Machine-learning estimates for known or invented materials (not simulated directly)

Calculations on Fe₂Ta₄O₁₃ in C2/c, monoclinic with ML-GW (G₀W₀@HSE06) yield a predicted bandgap energy of 3.92 eV.
With ML-DD-r2SCANH with spin-orbit coupling, we obtain for LiSiAsSe in Pca2₁, orthorhombic a predicted bandgap energy of 2.94 eV.
With ML-DFT-HSE06, we obtain for Sr₃Zr₂Pb₄Se₃O₁₇ in I4mm, tetragonal a predicted bandgap energy of 3.47 eV.
Calculations on LiPaF₆ in R-3, rhombohedral with ML-DFT-HSE06 yield a predicted bandgap energy of 6.86 eV.
With ML-DFT-HSE06, we obtain for LiZnPS₄ in I-4, tetragonal a predicted bandgap energy of 3.85 eV.
Calculations on Mg₇CoS₈O₁₆ in P-1, triclinic with ML-DFT-HSE06 yield a predicted bandgap energy of 3.47 eV.
With ML-G0W0 with spin-orbit coupling, we obtain for SnC in F-43m, cubic a predicted bandgap energy of 1.12 eV.
Calculations on HgGaSi₅As₃ in P1, triclinic with ML-DFT-HSE06 yield a predicted bandgap energy of 1.26 eV.